Surrogate-model predictions

ML-HSE06 run on monoclinic HfO2 (space group P21/c, no. 14), Li_Hf–Cu_i pair finished: E_bind (Li_Hf (q = -1) + Cu_i (q = +2) ⇌ (Li_Hf–Cu_i) (q = +1), > 0 is attractive) = 1.82 eV
ML-estimated HSE06 run on CuAu-I ordered In0.5Ga0.5As (space group P-4m2, no. 115), Nb_Ga–S_As pair, chemically ordered alloy finished: E_bind (p-type limit, EF = Ev, > 0 is attractive) = -0.39 eV
ML-predicted HSE06 run on InGaZnO4 (space group P2/m), B on In's site next to Ga on Zn's site, an ordered alloy finished: E_bind (neutral pair from neutral constituents, > 0 is attractive) = 0.14 eV
ML-HSE06 run on Si, Ag_Si–Fe_i pair finished: E_bind (n-type limit, EF = Ec, > 0 is attractive) = 1.12 eV
surrogate HSE06 run on 4H-SiC, Hf_C–Mn_i pair finished: E_bind (neutral pair from neutral constituents, > 0 is attractive) = 0.69 eV
estimated HSE06 run on zinc-blende InP (space group F-43m), As on In's site next to As on In's site finished: E_bind (p-type limit, EF = Ev, > 0 is attractive) = -0.91 eV
ML-HSE06 run on wurtzite GaN (space group P63mc), interstitial Be next to interstitial Ni finished: E_bind (Be_i (q = +2) + Ni_i (q = +2) ⇌ (Be_i–Ni_i) (q = +4), > 0 is attractive) = -1.69 eV
surrogate HSE06 run on α-quartz SiO2, As_O–F_i pair finished: E_bind (As_O (q = +1) + F_i (q = 0) ⇌ (As_O–F_i) (q = +1), > 0 is attractive) = 3.85 eV
surrogate HSE06 run on beta-Si3N4, Al_Si–Sn_Si pair finished: E_bind (neutral pair from neutral constituents, > 0 is attractive) = 0 eV
surrogate HSE06 run on beta-Ga2O3 (space group C2/m, no. 12), Ge_Ga–Ni_i pair finished: E_bind (Ge_Ga (q = +1) + Ni_i (q = +2) ⇌ (Ge_Ga–Ni_i) (q = +3), > 0 is attractive) = -0.87 eV
ML-HSE06 run on zinc-blende ZnS, F_S–W_Zn pair finished: E_bind (neutral pair from neutral constituents, > 0 is attractive) = 1.32 eV
ML-HSE06 run on hexagonal La2O3 (space group P-3m1), Al on La's site next to Ga on La's site finished: E_bind (neutral pair from neutral constituents, > 0 is attractive) = 0.26 eV
surrogate HSE06 run on anatase TiO2 (space group I41/amd), Si on Ti's site next to Ti on O's site finished: E_bind (Si_Ti (q = 0) + Ti_O (q = +6) ⇌ (Si_Ti–Ti_O) (q = +6), > 0 is attractive) = 1.06 eV
estimated HSE06 run on cubic Y2O3 (space group Ia-3, no. 206), Ag_Y–Mg_Y pair finished: E_bind (Ag_Y (q = 0) + Mg_Y (q = 0) ⇌ (Ag_Y–Mg_Y) (q = 0), > 0 is attractive) = 0.95 eV
ML-predicted HSE06 run on GaAs, P_As–Na_i pair finished: E_bind (P_As (q = 0) + Na_i (q = +1) ⇌ (P_As–Na_i) (q = +1), > 0 is attractive) = -0.04 eV
ML-HSE06 run on bixbyite In2O3 (space group Ia-3, no. 206), Al_In–Be_i pair finished: E_bind (neutral pair from neutral constituents, > 0 is attractive) = 0.43 eV
ML-estimated HSE06 run on GaP, Be_Ga–Se_P pair finished: E_bind (EF = Ev + Eg/2, > 0 is attractive) = 0.61 eV
ML-estimated HSE06 run on ZnO, Li_Zn–Ta_Zn pair finished: E_bind (n-type limit, EF = Ec, > 0 is attractive) = 0.74 eV
ML-estimated HSE06 run on cuprite (Cu2O), Li_Cu–Ta_Cu pair finished: E_bind (neutral pair from neutral constituents, > 0 is attractive) = 0.14 eV
ML-HSE06 run on monoclinic ZrO2, N_O–V_Zr pair finished: E_bind (N_O (q = -1) + V_Zr (q = -4) ⇌ (N_O–V_Zr) (q = -5), > 0 is attractive) = -0.85 eV
ML-estimated HSE06 run on alpha-quartz GeO2, Zr_Ge–Ni_i pair finished: E_bind (Zr_Ge (q = 0) + Ni_i (q = 0) ⇌ (Zr_Ge–Ni_i) (q = 0), > 0 is attractive) = 0.19 eV
estimated HSE06 run on Ge, Be_Ge–Be_i pair finished: E_bind (neutral pair from neutral constituents, > 0 is attractive) = 2.43 eV
surrogate HSE06 run on tetragonal SrTiO3 (space group I4/mcm), P on Ti's site next to interstitial F finished: E_bind (P_Ti (q = +1) + F_i (q = +1) ⇌ (P_Ti–F_i) (q = +2), > 0 is attractive) = 0.15 eV
surrogate HSE06 run on MgO, Ge_Mg–Cr_i pair finished: E_bind (Ge_Mg (q = -1) + Cr_i (q = 0) ⇌ (Ge_Mg–Cr_i) (q = -1), > 0 is attractive) = 1.6 eV